Learned estimates of DFT results for possibly hypothetical materials (not simulated directly):

1. B$_{0.59}$Si$_{0.26}$Al$_{0.15}$O$_{1.63}$ glass: ML-r2SCAN+rVV10 (remark: a learned potential made the glass) mass density (ρ) 2.0 g/cc